Estimates, from a fitted model

# ML-estimated band gap [eV]; ML-estimated formation enthalpy per atom [eV/atom]
BaTa2Au2O9 is 2.5 -2.1
ZnAl2Te2S2 is 3.0 -0.9
Ca3Si0.2Ge0.8O is 0.8 -1.7
Cs2ZnSn3S8 is 2.8 -0.9
Si0.85Ge0.15O2 is 7.5 -3.0
Ba4Si3S9Br2 is 3.7 -1.8
ScAlTe3 is 1.1 -1.0
EuSmV2O8 (I41/amd) is 3.1 -3.1
In1.05Ag0.56Se2.44 is 1.0 -0.48
Ba7Li2Sn4S16 is 2.6 -1.6
AgPt0.94Pb0.06F5 is 2.2 -1.4
GaSb0.52As0.48 is 0.80 -0.30
GaSnS3 (P-31m) is 2.0 -0.66
Ca2C2P2Se (Pnma) is 2.1 -0.63
RbSe is 1.9 -1.1
Y0.6Pd0.4S is 1.1 -1.8